Calculated results with some random noise added

monoclinic HfO2 (P21/c), Sc on Hf's site next to Si on Hf's site
functional: approximate HSE06
transition level above valence band (0/-1): 0.97 eV

Si, tin at a substitutional site complexed with iron at an interstitial site (Sn_Si–Feᵢ)
functional: approximate HSE06
binding energy (positive if they attract) (Sn_Si(0) + Fe_i(+1) → Sn_Si–Fe_i(+1)): -0.23 eV

monoclinic ZrO2 (P21/c), Ga on Zr's site next to a vacancy of O
functional: approximate HSE06
binding energy (positive if they attract) (Ga_Zr(-1) + v_O(+2) → Ga_Zr–v_O(+1)): 1.46 eV

GaAs, carbon incorporated on the arsenic sublattice complexed with silicon incorporated on the arsenic sublattice (CAs–SiAs)
functional: approximate HSE06
binding energy (positive if they attract) (C_As(-1) + Si_As(-1) → C_As–Si_As(-2)): 0.18 eV

4H-SiC, titanium incorporated on the silicon sublattice complexed with a carbon-site vacancy (TiSi–VC)
functional: approximate HSE06
binding energy (positive if they attract) (Fermi level at mid-gap): 1.72 eV

ZrHfO₄ (Pc, monoclinic), nitrogen incorporated on the oxygen sublattice complexed with nitrogen incorporated on the oxygen sublattice (NO–NO), long-range-ordered alloy
functional: approximate HSE06
binding energy (positive if they attract) (N_O(0) + N_O(+1) → N_O–N_O(+1)): 2.18 eV